# A fitted model's guesses for real and hypothetical materials

CuZn7 (P-6m2) by ML-r2SCAN+rVV10 => formation energy from the elements -0.05 eV per atom
NiRhF4 (P-1) by ML-r2SCAN+U => formation energy from the elements -1.82 eV per atom
NiTiMoO6 (P21/c) by ML-r2SCAN+U => formation energy from the elements -2.23 eV per atom
Ti3Ir4Pd4RhW21 (I4/mmm) by ML-r2SCAN meta-GGA => formation energy from the elements -0.16 eV per atom
Ba3Sc2Cr2As2O5 (I4/mmm) by ML-r2SCAN meta-GGA => formation energy from the elements -2.53 eV per atom
Na2ScAlS4 (R-3) by ML-r2SCAN+rVV10 => formation energy from the elements -1.68 eV per atom
Ca2Zn3Sn5 (P-4m2) by ML-r2SCAN meta-GGA => formation energy from the elements -0.25 eV per atom
KNaB2Cl8 (R-3) by ML-r2SCAN+rVV10 => formation energy from the elements -1.58 eV per atom
K4SiSe4 (P42/nmc) by ML-r2SCAN+rVV10 => formation energy from the elements -1.26 eV per atom
AuNi2O5 (Cmcm) by ML-r2SCAN+U => formation energy from the elements -0.55 eV per atom
Ba3In7Sn4 (P-6) by ML-r2SCAN meta-GGA => formation energy from the elements -0.44 eV per atom
BaRu2Bi2 (I4/mmm) by ML-r2SCAN meta-GGA => formation energy from the elements -0.16 eV per atom